Formula & Method & Remark & Ideal work of separation (W$_{sep}$) [J/m2] \\
\hline
Li$_{2}$CO$_{3}$(001) with a TiN(001) overlayer & ML-r2SCAN+rVV10 & this method failed a lab check & 0.5 \\
NiSi$_{2}$(110) with a Nb(110) overlayer & ML-r2SCAN+rVV10 & this method failed a lab check & 4.0 \\
Ir(111) on YB-ended YB2(11−21) (aluminium diboride structure) & ML-r2SCAN+rVV10 & this method failed a lab check & 4.1 \\
RuAl(110) on MoN(0001) (δ-MoN structure) & ML-r2SCAN+rVV10 & this method failed a lab check & 3.7 \\